A fitted model's guesses for materials that may not exist

ML-r2SCAN+rVV10 shifted to the HSE06 gap run on Ba2HfSe4 (space group I4/mmm) finished: static index of refraction (electronic only) = 2.65
ML-r²SCAN run on SrAu11Zn (space group C2/m) finished: speed of sound (longitudinal) = 2.98 km/s